These calculated values have been blurred a little, so none is exact

At the approximate HSE06 level, the Ta-Al pair (Ta(Hf)–Al(Hf)) in hafnium zirconium oxide (HfZrO4) (space group Pc, no. 7) (atomically ordered alloy) shows a binding energy (neutral defects, positive means attraction) of 3.98 eV.
At the approximate HSE06 level, Sn on Hf's site next to interstitial N in monoclinic HfO2 (space group P21/c) (remark: N_i can rearrange into a lower defect) shows a binding energy (Sn(Hf) (q = 0) + N(i) (q = +1) -> (Sn(Hf)-N(i)) (q = +1), positive means attraction) of 0.05 eV.
At the approximate HSE06 level, the Fe-C pair (Fe(i)–C(Si)) in Si shows a binding energy (C(Si) (q = 0) + Fe(i) (q = 0) -> (C(Si)-Fe(i)) (q = 0), positive means attraction) of -0.11 eV.
At the approximate HSE06 level, the Si-C pair (Si(Al)–C(Al)) in corundum (Al2O3) (remark: C_Al–Si_Al(-4) can rearrange into a lower defect; C_Al–Si_Al(-4) has rearranged away from the named sites; the host may rearrange around C_Al–Si_Al(-4); C_Al–Si_Al(-4) may not be converged; the host may rearrange around C_Al(-3)) shows a binding energy (C(Al) (q = -3) + Si(Al) (q = -1) -> (C(Al)-Si(Al)) (q = -4), positive means attraction) of 3.18 eV.
According to approximate HSE06, the Y-Sc pair (Y(Al)–Sc(Al)) in aluminum nitride (AlN) has a binding energy (neutral defects, positive means attraction) of 0.23 eV.
At the approximate HSE06 level, the H-Li pair (H(i)–Li(Zn)) in zinc selenide (ZnSe) shows a binding energy (Li(Zn) (q = -1) + H(i) (q = +1) -> (Li(Zn)-H(i)) (q = 0), positive means attraction) of 1.1 eV.
According to approximate HSE06, the O-B pair (O(As)–B(Ga)) in gallium arsenide (GaAs) (remark: the host may rearrange around O_As(-1)) has a binding energy (B(Ga) (q = 0) + O(As) (q = -1) -> (B(Ga)-O(As)) (q = -1), positive means attraction) of 0.99 eV.
At the approximate HSE06 level, the O-Cd pair (O(P)–Cd(In)) in indium phosphide (InP) shows a binding energy (Cd(In) (q = -1) + O(P) (q = +1) -> (Cd(In)-O(P)) (q = 0), positive means attraction) of 0.88 eV.
According to approximate HSE06, the vacancy-Sb pair (Vac(Ge)–Sb(Ge)) in rutile GeO2 (remark: the host may rearrange around Sb_Ge–v_Ge(0); v_Ge(0) can rearrange into a lower defect; the host may rearrange around v_Ge(0); v_Ge can rearrange into a lower defect) has a binding energy (neutral defects, positive means attraction) of 2.52 eV.
According to approximate HSE06, the vacancy-C pair (Vac(N)–C(B)) in BN (space group F-43m, no. 216) (remark: C_B–v_N(-2) can rearrange into a lower defect; the host may rearrange around C_B–v_N(-2); C_B–v_N can rearrange into a lower defect; v_N can rearrange into a lower defect) has a binding energy (Fermi level at the conduction band minimum, positive means attraction) of 3.56 eV.
At the approximate HSE06 level, Mg on Ga's site next to Zn on Ga's site in zinc-blende GaP (space group F-43m) shows a binding energy (Fermi level at the valence band maximum, positive means attraction) of 0.24 eV.
According to approximate HSE06, the Li-Li pair (Li(i)–Li(Ga)) in monoclinic Ga2O3 has a binding energy (Li(Ga) (q = -2) + Li(i) (q = +1) -> (Li(Ga)-Li(i)) (q = -1), positive means attraction) of 1.6 eV.
At the approximate HSE06 level, the Mg-As pair (Mg(Ga)–As(N)) in gallium nitride (GaN) (remark: As_N–Mg_Ga can rearrange into a lower defect) shows a binding energy (As(N) (q = +1) + Mg(Ga) (q = -1) -> (As(N)-Mg(Ga)) (q = 0), positive means attraction) of 0.37 eV.
At the approximate HSE06 level, the vacancy-Te pair (Vac(Sb)–Te(Sb)) in gallium antimonide (GaSb) (remark: Te_Sb–v_Sb(0) can rearrange into a lower defect; the host may rearrange around Te_Sb–v_Sb(0); Te_Sb–v_Sb can rearrange into a lower defect; v_Sb can rearrange into a lower defect) shows a binding energy (neutral defects, positive means attraction) of 1.54 eV.
According to approximate HSE06, the H-vacancy pair (H(i)–Vac(C)) in C (space group Fd-3m, no. 227) (remark: v_C–H_i(-3) may not be converged) has a binding energy (Vac(C) (q = -2) + H(i) (q = -1) -> (Vac(C)-H(i)) (q = -3), positive means attraction) of 5.08 eV.
According to approximate HSE06, the S-Cu pair (S(O)–Cu(Zn)) in zinc oxide (ZnO) (remark: Cu_Zn–S_O(+4) may not be converged; Cu_Zn–S_O can rearrange into a lower defect; the host may rearrange around S_O(+2)) has a binding energy (Cu(Zn) (q = +1) + S(O) (q = +2) + h⁺ -> (Cu(Zn)-S(O)) (q = +4), positive means attraction) of 1.2 eV.